Ba10La5Al6Ga3 (I4/mcm)
functional: ML-r²SCAN
bulk over shear modulus: 1.74

TlSrHfSbO6 (F-43m)
functional: ML-r²SCAN
bulk over shear modulus: 1.67

BaMgBi2Pd7 (F-43m)
functional: ML-r²SCAN
bulk over shear modulus: 4.23

BaLa2Ni3Pt18 (Pmma)
functional: ML-r²SCAN
bulk over shear modulus: 2.58

BaSr2Ge4Sb4O (P-3m1)
functional: ML-r²SCAN+rVV10
bulk over shear modulus: 1.64

CaPdGe2Si (Imm2)
functional: ML-r²SCAN
bulk over shear modulus: 3.26

NbCo2B3 (Pnma)
functional: ML-r²SCAN
bulk over shear modulus: 1.54

SrLa2MgGaSi2Sn3 (P-3m1)
functional: ML-r²SCAN
bulk over shear modulus: 2.04